Surrogate-model predictions

Task: estimate the ML-predicted r2SCAN meta-GGA result for interstitial tin diffusion in bulk 2H-tungsten disulfide (charge state +1).
Answer: migration barrier 1.27 eV

Q: What does surrogate r2SCAN meta-GGA give for interstitial cobalt diffusion in zinc oxide (charge state +1)?
A: The migration barrier is 0.63 eV.

Task: estimate the ML-HSE06 hybrid DFT result for B migration by the interstitial mechanism in CdTe [F-43m] (zinc-blende, charge -1).
Answer: migration barrier 0.89 eV

Q: What does estimated r2SCAN meta-GGA give for interstitial iron diffusion in monoclinic zirconia (charge state +1)?
A: The migration barrier is 2.72 eV.

Q: What does ML-estimated HSE06 hybrid DFT give for Be migration by the vacancy mechanism in TiO2 [P42/mnm] (rutile, on Ti's site, paired with a vacancy of Ti, charge -6)?
A: The migration barrier is 1.45 eV.

Task: estimate the surrogate r2SCAN meta-GGA result for B migration by the vacancy mechanism in TaN [P-6m2] (WC-type, on Ta's site, paired with a vacancy of Ta).
Answer: migration barrier 3.48 eV

Q: What does ML-predicted r2SCAN meta-GGA give for Ta migration by the vacancy mechanism in Si [Fd-3m] (diamond-cubic, on Si's site, paired with a vacancy of Si, charge 0)?
A: The migration barrier is 2.12 eV.

Q: What does surrogate r2SCAN meta-GGA give for interstitial chromium diffusion in indium phosphide (charge state +3)?
A: The migration barrier is 1.45 eV.

Task: estimate the ML-predicted r2SCAN meta-GGA result for interstitial manganese diffusion in zircon-type hafnium silicate (charge state +3).
Answer: migration barrier 0.63 eV

Task: estimate the ML-predicted r2SCAN meta-GGA result for diffusion of beryllium-site indium via beryllium vacancies in wurtzite beryllium oxide (charge state -3).
Answer: migration barrier 2.22 eV

Q: What does surrogate HSE06 hybrid DFT give for interstitial nitrogen diffusion in cuprite cuprous oxide (charge state +1)?
A: The migration barrier is 1.19 eV.

Q: What does ML-estimated r2SCAN meta-GGA give for interstitial indium diffusion in 4H-silicon carbide (charge state +1)?
A: The migration barrier is 2.03 eV.

Q: What does ML-predicted HSE06 hybrid DFT give for As migration by the interstitial mechanism in Sc2O3 [Ia-3] (bixbyite, charge -1)?
A: The migration barrier is 1.27 eV.

Task: estimate the estimated HSE06 hybrid DFT result for Br migration by the vacancy mechanism in HfO2 [Pca21] (polar orthorhombic, on O's site, paired with a vacancy of O, charge -1).
Answer: migration barrier 3.19 eV

Task: estimate the surrogate r2SCAN meta-GGA result for Sn migration by the interstitial mechanism in InGaAs2 [P-4m2] (ordered zinc-blende, charge 0).
Answer: migration barrier 0.58 eV

Q: What does surrogate r2SCAN meta-GGA give for diffusion of magnesium-site germanium via magnesium vacancies in magnesium oxide (charge state 0)?
A: The migration barrier is 2.59 eV.